Machine-learning estimates, not calculations

compound	space group	case	functional	remark	result
polar orthorhombic HfO2	-	C_O-F_i complex	ML-HSE06	-	binding energy of the pair in charge state -1 1.29 eV
Al2O3	C2/m	C(i) [0], θ-phase	surrogate r2SCAN	-	migration enthalpy 1.53 eV
monoclinic zirconia	P21/c, monoclinic	vanadium interstitial paired with a Ta-on-Zr substitution	ML-estimated HSE06	shallow levels aren't counted	transition level above valence band (+2/+1) 3.79 eV
β-Ga2O3	-	one As atom in place of a host Ga atom as a nearest neighbour of substitutional C on the Ga site	surrogate HSE06	-	binding energy (positive if they attract) (As_Ga(0) + C_Ga(+1) → As_Ga–C_Ga(+1)) 0.97 eV